Calculated results with some random noise added

| Compound | System | Functional | Remark | Result |
|---|---|---|---|---|
| monoclinic HfO2 | Ba replacing a Hf atom paired with Si on the Hf site | approximate HSE06 | the host may rearrange around Ba_Hf–Si_Hf(+1); a lower state of Ba_Hf–Si_Hf(+1) may be missing; the host may rearrange around Ba_Hf–Si_Hf(0) | (+1/0) level measured from the valence band maximum 0.71 eV |
| silicon | vacant Si site and a single Ga atom replacing Si on neighbouring sites | approximate HSE06 | - | transition level for 0/-1 relative to the VBM 0.78 eV |
| wurtzite GaN | 1NN complex of Mg occupying one Ga site with an empty Ga lattice site | approximate HSE06 | Mg_Ga–v_Ga can rearrange into a lower defect | fixed-charge binding energy (q = -1) 0.31 eV |
| SnO | +2 state of the Zr interstitial, tetragonal | approximate HSE06 | In r2SCAN a form with the displaced host atom further from the guest, or the host further rearranged, lies up to 0.6 eV below the lowest compact form; The lowest form's or the saddle's largest moves, in the smaller cell and then in HSE06, add up to over 0.8 Å, so HSE06's value is less sure | migration barrier (within the (0 0 1) plane) 2.05 eV |